Rough figures, taken from calculations and perturbed at random.

The Eb (C_O^{-2} + Y_Al^{0} -> (C_O–Y_Al)^{-2}, energy cost of separating the pair) for the Y-C pair (Y_Al–C_O) in sapphire (Al2O3) (remark: C_O–Y_Al(-2) has rearranged away from the named sites), according to approximate PBE0, is about 1.00 eV.
Using approximate HSE06, we find that the Eb (Al_Zn^{+1} + Cl_S^{+1} + 2 e⁻ -> (Al_Zn–Cl_S)^{0}, energy cost of separating the pair) for the Cl-Al pair (Cl_S–Al_Zn) in zincblende SZn (remark: the host may rearrange around Al_Zn–Cl_S(0)) is 0.2 eV.
Entry for the P-O pair (P_Si–O_C) in β-CSi: approximate HSE06 Eb (O_C^{+1} + P_Si^{+1} -> (O_C–P_Si)^{+2}, energy cost of separating the pair) = 0.09 eV.
For the Sc-O pair (Sc_Al–O_N) in wurtzite AlN (No. 186), the approximate PBE0 Eb (O_N^{-1} + Sc_Al^{0} -> (O_N–Sc_Al)^{-1}, energy cost of separating the pair) is 0.5 eV.
For C on Si's site next to C on Si's site in zinc-blende SiGe (F-43m, an ordered alloy) (remark: C_Si–C_Si can rearrange into a lower defect; C_Si(0) can rearrange into a lower defect), the Eb (Fermi energy at the valence band edge, energy cost of separating the pair) expected from approximate HSE06 is 0.0 eV.
For reference, the approximate HSE06 Eb (Fermi energy at the conduction band edge, energy cost of separating the pair) for the H-vacancy pair (H_i–V_O) in ferroelectric orthorhombic HfO2 is about 0.90 eV.
With exchange and correlation described by approximate PBE0, the Eb (Ga_In^{0} + F_i^{0} -> (Ga_In–F_i)^{0}, energy cost of separating the pair) for Ga on In's site next to interstitial F in bixbyite In2O3 (Ia-3) (remark: Ga_In–F_i can rearrange into a lower defect; F_i can rearrange into a lower defect) is about 0.7 eV.
For the C-C pair (C_O–C_O) in monoclinic HfO2 (remark: a level of C_O–C_O may be missing), the approximate r2SCAN Eb (C_O^{-1} + C_O^{-1} -> (C_O–C_O)^{-2}, energy cost of separating the pair) is 2.1 eV.
Estimated Eb (C_Al^{-1} + Zn_Al^{-1} -> (C_Al–Zn_Al)^{-2}, energy cost of separating the pair) for the Zn-C pair (Zn_Al–C_Al) in α-Al2O3 (No. 167) (approximate PBE0): about -0.46 eV.
In this work, the Eb (C_O^{-2} + Ca_Zr^{-2} -> (C_O–Ca_Zr)^{-4}, energy cost of separating the pair) for the Ca-C pair (Ca_Zr–C_O) in monoclinic O2Zr at the approximate PBE0 level is -1.46 eV.
Our approximate PBE0 estimate of the Eb (C_O^{-1} + Si_Al^{+1} -> (C_O–Si_Al)^{0}, energy cost of separating the pair) for the Si-C pair (Si_Al–C_O) in α-Al2O3 is 1.4 eV.
We report the approximate r2SCAN Eb (S_N^{0} + S_N^{+1} -> (S_N–S_N)^{+1}, energy cost of separating the pair) for the S-S pair (S_N–S_N) in 2H-AlN as 0.14 eV.
The entry for the vacancy-Ge pair (V_La–Ge_La) in hexagonal La2O3 (No. 164) (remark: the host may rearrange around Ge_La–v_La(+1); Ge_La–v_La can rearrange into a lower defect; the host may rearrange around v_La(0)) records the approximate r2SCAN Eb (Ge_La^{+1} + V_La^{0} -> (Ge_La–V_La)^{+1}, energy cost of separating the pair) as 0.6 eV.
Evaluating the Eb (F_O^{+1} + V_La^{0} -> (F_O–V_La)^{+1}, energy cost of separating the pair) for the vacancy-F pair (V_La–F_O) in hexagonal La2O3 (No. 164) (remark: the host may rearrange around F_O–v_La(+1); F_O–v_La can rearrange into a lower defect; the host may rearrange around v_La(0)) with approximate r2SCAN gives about 0.0 eV.
For the H-Ga pair (H_i–Ga_As) in cubic AsGa, the approximate r2SCAN Eb (Ga_As^{0} + H_i^{+1} -> (Ga_As–H_i)^{+1}, energy cost of separating the pair) is 1.01 eV.
Within the approximate PBE0 approximation, the Eb (Na_Ca^{-1} + V_Ca^{-2} -> (Na_Ca–V_Ca)^{-3}, energy cost of separating the pair) for the vacancy-Na pair (V_Ca–Na_Ca) in cubic CaF2 (remark: Na_Ca–v_Ca(-3) may not be converged) takes the value -1.22 eV.
